Rough figures, taken from calculations and perturbed at random.

The approximate DFT-HSE06 number for the binding energy (positive means attraction) for p-type limit, EF = Ev of tin incorporated on the indium sublattice paired with a vacancy on the oxygen sublattice in InGaZnO4 (P2/m, modeled as an ordered alloy) is -0.71 eV.
Next is F on O's site next to a vacancy of La in hexagonal La2O3 (P-3m1) (remark: F_O–v_La can rearrange into a lower defect), where approximate DFT-r2SCAN puts the metastable charge-state transition level (-1/-2) referenced to the VBM at about 0.4 eV.
The approximate DFT-r2SCAN number for the binding energy (positive means attraction) for (V_F–H_i)^{0} formed from V_F^{+1} + H_i^{-1} of a vacancy on the fluorine sublattice paired with a hydrogen interstitial in fluorite CaF2 (remark: the atom fills the vacancy) is 2.39 eV.
As for carbon incorporated on the oxygen sublattice paired with nitrogen incorporated on the oxygen sublattice in monoclinic Ga2O3 (remark: the host may rearrange around C_O(+2)), the binding energy (positive means attraction) for (C_O–N_O)^{+1} formed from C_O^{+2} + N_O^{-1} with approximate DFT-r2SCAN comes out at 2.82 eV.
Going by approximate DFT-r2SCAN, the highest TS energy among impurity hops for the oxygen–vacancy pair moving on the nitrogen sublattice in BN (F-43m, zinc-blende, q = +2) (remark: The guest and the vacancy have formal charges of one sign, so they may repel, and be kept together only by the definition) should be about 5.89 eV.
Applied to fluorine incorporated on the oxygen sublattice paired with scandium incorporated on the magnesium sublattice in MgO, approximate DFT-HSE06 gives the binding energy (positive means attraction) for neutral defects as 0.2 eV.
Our approximate DFT-r2SCAN estimate of the Em (3D) for the antimony–vacancy pair moving on the arsenic sublattice in AlAs (q = -1) is 2.49 eV.
The approximate DFT-r2SCAN lowest energy found relative to the nearest-neighbour configuration for defects 5.37 Å apart in charge state +2 for Hf on Al's site next to Si on Al's site in rhombohedral LaAlO3 (R-3c) is about 0.0 eV.
The metastable charge-state transition level (+2/+1) referenced to the VBM for strontium incorporated on the hafnium sublattice paired with tungsten incorporated on the hafnium sublattice in HfZrO4 (Pc, modeled as an ordered alloy) (remark: the host may rearrange around Sr_Hf–W_Hf(+2)), according to approximate DFT-r2SCAN, is 0.67 eV.
The value we adopt for the approximate DFT-r2SCAN binding energy (positive means attraction) for (Ge_Si–F_i)^{-1} formed from Ge_Si^{0} + F_i^{-1} of germanium incorporated on the silicon sublattice paired with a fluorine interstitial in 4H-SiC is about -0.19 eV.
The approximate DFT-r2SCAN prediction for the migration energy (Em) parallel to [0 1 1] of the vanadium–vacancy pair moving on the titanium sublattice in TiSi2 (Fddd, C54) is about 4.34 eV.
The approximate DFT-HSE06 result for the energy of the substitutional solute deep inside the Si region, relative to the primary interface site of Al in place of Ge or Si at the interface of Si0.75Ge0.25 on Si(110) (1.19×10¹⁴ per cm²) (remark: the alloy is an ordered stand-in) is about 0.19 eV.
As for the MgSe–CdxMg1−xS (x = 0.75) heterointerface, coherently strained to (001)-oriented InP, the ΔEv (MgSe relative to Cd0.75Mg0.25S) with approximate HSE06 + spin-orbit coupling comes out at about -0.18 eV.
Approximate DFT-HSE06 puts the binding energy (positive means attraction) for neutral defects for Mg on In's site next to a vacancy of In in zinc-blende InP (F-43m) (remark: Mg_In–v_In(0) can rearrange into a lower defect; the host may rearrange around Mg_In–v_In(0); Mg_In–v_In can rearrange into a lower defect; v_In(0) can rearrange into a lower defect; the host may rearrange around v_In(0); v_In can rearrange into a lower defect) at 1.67 eV.
The entry for the HgxCd1−xS (x = 0.0625)–ZnxCd1−xSe (x = 0.5625) heterointerface, coherently strained to (001)-oriented InP records the approximate HSE06 + spin-orbit coupling ΔEv (Hg0.0625Cd0.9375S relative to Zn0.5625Cd0.4375Se) as -0.50 eV.
The approximate DFT-HSE06 number for the binding energy (positive means attraction) for neutral defects of calcium incorporated on the gallium sublattice paired with tin incorporated on the gallium sublattice in GaN is about 3.23 eV.
